Crystal; Symmetry; Case; Theory; Remark; Transition level above valence band (0/-1) [eV]
ordered In₁.₅Ga₀.₅O₃; Ia-3, #206; hafnium substitutional on gallium; ML-r2SCAN with HSE06 band edges; further charges may be stable; 3.22
Ag₂Ga₂STe₃; C2, #5; tellurium vacancy defect; ML-r2SCAN+rVV10 with HSE06 band edges; further charges may be stable; 0.84
CGa₄O₄; Cmc2₁, #36; oxygen-on-carbon antisite defect; ML-DD-RSH-CAM; further charges may be stable; 4.63
GeP₄SiZn₂; I-4, #82; oxygen substitutional on germanium; ML-HSE06 hybrid DFT; further charges may be stable; 1.46